Machine-learning estimates for known or invented materials (not calculations)

| crystal | space group | theory | remark | highest zone-center phonon frequency [cm⁻¹] |
|---|---|---|---|---|
| Cs2AgTe2Au | P-1 | ML-r²SCAN+rVV10 | without LO-TO splitting | 166 |